Surrogate-model predictions

Task: estimate the estimated r2SCAN+rVV10 result for NiMnSb(100)/MgGeP2(001) (remark: this method failed a lab check: work of separation).
Answer: work of separation per unit area 2.72 J/m^2

Task: estimate the estimated r2SCAN+rVV10 result for Ag(111)/P2O5(100) (remark: this method failed a lab check: work of separation).
Answer: work of separation per unit area 0.22 J/m^2

Task: estimate the estimated r2SCAN+rVV10 result for Ti5Te4(110)/V8N(110).
Answer: work of separation per unit area 2.38 J/m^2

Task: estimate the estimated r2SCAN+rVV10 result for P-3m1 Ti2O(10-10) on P6/mmm TaB2(10-12).
Answer: work of separation per unit area 5.16 J/m^2

Q: What does estimated r2SCAN+rVV10 give for HfW2(100)/Rh2P(110)?
A: The work of separation per unit area is 4.64 J/m^2.

Task: estimate the estimated r2SCAN+rVV10 result for the C54-type TiSi2(111)/Zr(0001) interface (remark: this method has passed no lab check, and failed one on pairs that react).
Answer: interface separation energy 3.71 J/m^2

Q: What does estimated r2SCAN+rVV10 give for MoGe2(100)/BiSe2(10-1) (remark: this method failed a lab check: work of separation)?
A: The work of separation per unit area is 1.61 J/m^2.

Q: What does estimated r2SCAN+rVV10 give for Fd-3m HfW2(111) on Pm-3m PdCu3(110)?
A: The work of separation per unit area is 4.55 J/m^2.